Surrogate-model predictions

crystal, space group, case, functional, remark, result
monoclinic HfO2, -, nearest-neighbor pair of interstitial Fe and As replacing an O atom, ML-estimated HSE06, shallow levels aren't counted, transition level above valence band (+7/+6) 1.17 eV
SiC, P63mc, "Ti on interstitial sites, q = 0, 4H", ML-HSE06, -, migration barrier 2.76 eV